Estimates, from a fitted model

For each compound: ML-estimated compression modulus [GPa]; ML-estimated Debye temperature [K]; ML-estimated thermal conductivity [W/(m K)]; ML-estimated enthalpy of formation [eV/atom]; ML-estimated volume per atom V₀ [Å³ per atom]
RbAlH4, 10.1, 235, 2.59, -0.29, 17.6
Hf3SnN, 155, 248, 10.2, -1.05, 17.5
GdPd3C0.035B0.315, 147, 251, 17.4, -0.79, 16.2
HgS0.45Se0.55, 54, 150, 0.84, -0.23, 27
Ho2ZnO4, 137, 386, 4.71, -3.31, 14.0
Al3Cu2Ru9Au2, 225, 358, 19.3, -0.17, 13.9
K10Si2BI3O9, 28.1, 246, 1.09, -2.28, 23
Ce0.92La0.08SiO4 [I41/amd], 162, 478, 7.2, -3.43, 12.7
Cr3Sr2O9, 75, 382, 2.89, -2.42, 13.5
Lu2Fe2MoO8, 133, 384, 2.14, -2.60, 12.1
LuB2Pt6, 221, 238, 26.9, -0.65, 14.5
Sn7Os3, 130, 235, 11.7, -0.06, 21
PdN2 (palladium pernitride), 127, 421, 60, 0.36, 10.3
Ti0.37Al0.63Pt3, 245, 300, 16.2, -0.76, 14.7
MnSbS3, 35.9, 244, 1.47, -0.58, 22
MgPtO3, 192, 464, 13.3, -1.64, 10.4
P6MnSiN4, 93, 525, 7.5, -0.29, 15.2
Sm1.99Bi0.01Ir2O7, 200, 401, 3.60, -2.30, 12.3
Sr(NH3)2Br2, 23.3, 253, 1.27, -0.91, 14.2
Ag3IF2, 47.8, 143, 0.420, -0.86, 19.0
Ga0.539Cu2.96Ag0.04Te4, 52, 200, 5.3, -0.19, 25
TePbO4, 78, 274, 2.03, -1.23, 14.2
GePS4, 16.0, 218, 2.95, -0.37, 25
K5Cu3O, 13.3, 170, 6.7, -0.29, 34